At the ML-DFT-r2SCAN level, the (110) surface of NaCu9Ga4 (I4/mcm) shows a r2SCAN-calculated oxygen adsorption energy ΔE_O of -0.28 eV.

According to ML-DFT-r2SCAN, a (121) slab of orthorhombic LaCoAl₃ (Pnma) has a vacuum work function of 3.71 eV.

According to ML-DFT-r2SCAN, the (31-2) surface of Sc4Ag3Zn2 (C2/m) has a vacuum work function of 3.79 eV.

At the ML-r2SCAN+rVV10 level, P4/mmm TaRu(101) on P63/mmc Mg(10-10) (remark: this method failed a lab check) shows an ideal work of separation (W_sep) of 2.68 J/m^2.